Sr3Y2UN6 (space group C2/m) by ML-r²SCAN -> cohesive energy per atom 5.5 eV per atom
Bi3AlSe6 (space group R3m) by ML-r²SCAN+rVV10 -> cohesive energy per atom 3.3 eV per atom
Sc4YAl (space group Cmmm) by ML-r²SCAN -> cohesive energy per atom 4.1 eV per atom
PbCdS2 (space group Fd-3m) by ML-r²SCAN+rVV10 -> cohesive energy per atom 3.3 eV per atom
Sr2AgPuO6 (space group C2/m) by ML-r²SCAN -> cohesive energy per atom 5.1 eV per atom
Ba3AuBi (space group C2/m) by ML-r²SCAN+rVV10 -> cohesive energy per atom 3.5 eV per atom
Ni5Si3 (space group Im-3m) by ML-r²SCAN -> cohesive energy per atom 5.1 eV per atom
KNaBaS2 (space group P21) by ML-r²SCAN+rVV10 -> cohesive energy per atom 3.8 eV per atom
La6Ni2Pd (space group Immm) by ML-r²SCAN -> cohesive energy per atom 4.4 eV per atom
Gd3O2 (space group P63/mmc) by ML-r²SCAN -> cohesive energy per atom 5.9 eV per atom
Ta2N (space group P63/mmc) by ML-r²SCAN+rVV10 -> cohesive energy per atom 8.0 eV per atom
Co4Ge3Sb6Se3 (space group R-3) by ML-r²SCAN -> cohesive energy per atom 3.5 eV per atom